Machine-learning estimates, not calculations

surrogate r²SCAN+rVV10 gives PtAl (111)/TaSe3 (10-1) a work of separation of 1.02 J/m².
surrogate r²SCAN+rVV10 predicts that RhSi (100)/Ga3PO7 (11-20) (remark: this method failed a lab check: work of separation) has a work of separation of 2.23 J/m².